Machine-learning estimates, not calculations

[ML-estimated hybrid DFT (HSE06)] 4H-SiC, defect pair of interstitial vanadium and substitutional S on the C site (remark: shallow levels aren't counted): transition level above valence band (+2/+1) = 1.57 eV
[surrogate r2SCAN] HfO2, mobile interstitial Ag with charge 0, monoclinic: diffusion barrier = 2.1 eV
[surrogate HSE06] 2H-WS2 [P63/mmc], V_S defect next to Re substituting for W: stabilization energy of the pair in Re_W(0) + v_S(-1) → Re_W–v_S(-1) = 0.91 eV
[estimated HSE06] orthorhombic Si2N2O, nearest-neighbor pair of a vacancy on the N site and La substituting for Si: binding energy for La_Si(-1) + v_N(0) → La_Si–v_N(-1) = 2.21 eV
[estimated HSE06] monoclinic ZrO2, nearest-neighbour pair of the Mg_Zr substitutional defect and an extra Cu atom between lattice sites: binding energy when E_F lies at the conduction band's bottom = 0.23 eV
[surrogate HSE06] bromellite (BeO), Ag on Be's site next to interstitial Co (remark: shallow levels aren't counted): (-2/-3) level measured from the valence band maximum = 9.5 eV
[surrogate HSE06] wurtzite AlN [P63mc], Fe at a site normally held by Al and Ge occupying one Al site on neighbouring sites: equilibrium binding energy at mid-gap = 0.02 eV
[ML-estimated r2SCAN] rutile SnO2, In(i) [+1]: diffusion barrier = 0.59 eV